Task: estimate the ML-r2SCAN result for NdOs2Si2 (I4/mmm).
Answer: formation energy -0.76 eV per atom

Q: What does ML-r2SCAN give for Er3Ta7B2 (P4/ncc)?
A: The bulk modulus is 130 GPa.

Q: What does an ML model of the study of adsorption in HSE06+D4 (starting from r2SCAN+rVV10's structures) give for the (210) surface of Mg3HgTe4 (P-43m)?
A: The adsorption energy of O by HSE06+D4 is 0.55 eV.

Task: estimate the ML-r2SCAN result for amorphous Si75La25 oxynitride with 16% N (remark: a learned potential made the glass).
Answer: formation energy -2.78 eV/atom

Q: What does ML-r2SCAN give for Ga$_6$As$_4$O$_{15}$ (P$\bar{1}$) (at 300 K)?
A: The isotopically pure lattice thermal conductivity is 3.9 W/(m K).

Q: What does ML-r2SCAN+rVV10 give for amorphous Sn49Zn21Si19Al11 oxide (remark: a learned potential made the glass)?
A: The formation energy is -2.09 eV/atom.

Task: estimate the ML-r2SCAN+rVV10 result for 1L WS$_2$ contacted by NiSi$_2$(110).
Answer: unrelaxed work of separation 0.36 J/m²

Task: estimate the ML-r2SCAN result for GaAl$_2$Ce$_7$Sr$_{14}$ (Pmmn).
Answer: plasma frequency 0.96 eV